Hf2Si deposited on AlGaN2 (000-1) by ML-r2SCAN meta-GGA => interfacial energy -0.79 J/m^2
YB2 on Si(110), with segregated Ge by ML-r2SCAN meta-GGA => interfacial energy 0.82 J/m^2
TiAl3 on CdTe(001) by ML-r2SCAN meta-GGA => interfacial energy 0.96 J/m^2
Ti3SiC2 deposited on Ge (100) by ML-r2SCAN meta-GGA => interfacial energy -0.47 J/m^2
Mg2La deposited on Cd2SeTe (110) by ML-r2SCAN meta-GGA => interfacial energy -1.70 J/m^2
WIr3 deposited on 6H-SiC (000-1) by ML-r2SCAN meta-GGA => interfacial energy 1.08 J/m^2
Ti5Sn3 deposited on InAlAs2 (110) by ML-r2SCAN meta-GGA => interfacial energy 0.17 J/m^2
YGa2 deposited on diamond (111) by ML-r2SCAN meta-GGA => interfacial energy 3.15 J/m^2
Cr on AlGaAs2(110) by ML-r2SCAN meta-GGA => interfacial energy 1.71 J/m^2
Co2Si deposited on H-terminated diamond (111) by ML-r2SCAN meta-GGA => interfacial energy 1.20 J/m^2
Ti deposited on Ga2AsP (110) by ML-r2SCAN meta-GGA => interfacial energy -1.35 J/m^2
Ti3Rh5 deposited on InGaP2 (110) by ML-r2SCAN meta-GGA => interfacial energy 0.44 J/m^2
Ag deposited on GaN (0001) by ML-r2SCAN meta-GGA => interfacial energy 1.65 J/m^2
Pd3P on diamond(001) by ML-r2SCAN meta-GGA => interfacial energy 4.33 J/m^2
VB2 deposited on AlGaSb2 (001) by ML-r2SCAN meta-GGA => interfacial energy 1.60 J/m^2
WP2 deposited on InAlP2 (110) by ML-r2SCAN meta-GGA => interfacial energy 1.51 J/m^2
PtSn deposited on c-BN (110) by ML-r2SCAN meta-GGA => interfacial energy 3.85 J/m^2
CoSi2 deposited on Cd2SeTe (001) by ML-r2SCAN meta-GGA => interfacial energy 1.58 J/m^2
Ni2Ge deposited on 3C-SiC (100) by ML-r2SCAN meta-GGA => interfacial energy 1.40 J/m^2
Ti3SiC2 deposited on O-terminated diamond (100) by ML-r2SCAN meta-GGA => interfacial energy -6.27 J/m^2
MgAu on AlGaN2(10-10) by ML-r2SCAN meta-GGA => interfacial energy 1.19 J/m^2
Mo3Os deposited on Ge (110) by ML-r2SCAN meta-GGA => interfacial energy 1.15 J/m^2
Ti2Ga deposited on AlP (001) by ML-r2SCAN meta-GGA => interfacial energy 0.35 J/m^2
Lu deposited on CdTe (110) by ML-r2SCAN meta-GGA => interfacial energy -1.63 J/m^2